## RbZnVO4 (F-43m)
ML-r²SCAN results
mean electron mass: 4.2 electron masses

## CaCoTeO6 (C2)
ML-r²SCAN+U results
mean electron mass: 15.9 electron masses

## Ca10V6O25 (P-6)
ML-r²SCAN+rVV10 results
mean electron mass: 22.3 electron masses

## Rb2Li4Mg2CrF13 (R-3)
ML-r²SCAN results
mean electron mass: 28 electron masses